Properties predicted by machine learning for known or invented materials (not calculations):

Calculations on the (001) surface of Fr3KGa2CuSb3 (P21/m) with ML-r²SCAN+rVV10 yield a surface energy per unit area of 0.24 J/m².
With ML-r2SCAN meta-GGA, we obtain for the (001) surface of Ga₆InAlSr₄ (P2) a surface energy per unit area of 0.72 J/m².
Calculations on the (011̄5) surface of CuSn₂GaS₃ (R3̄m) with ML-r²SCAN+rVV10 yield a surface energy per unit area of 0.36 J/m².
With ML-r2SCAN meta-GGA, we obtain for the (001) surface of Sn₂Ru₂Cd₃CaO₁₂ (P1) a surface energy per unit area of 1.21 J/m².
With ML-r2SCAN meta-GGA, we obtain for the (112̄1) surface of Fe₂₀As₉Pb₃ (P6/mmm) a surface energy per unit area of 0.90 J/m².
With ML-r²SCAN+rVV10, we obtain for the (112̄) surface of Bi₂InCdRb (P2₁/m) a surface energy per unit area of 0.39 J/m².
With ML-r2SCAN meta-GGA, we obtain for the (111) surface of Ga₇La₈ (P2₁3) a surface energy per unit area of 0.94 J/m².
With ML-r2SCAN meta-GGA, we obtain for the (201̄) surface of Pt₇NiMnMg₆ (C2) a surface energy per unit area of 1.51 J/m².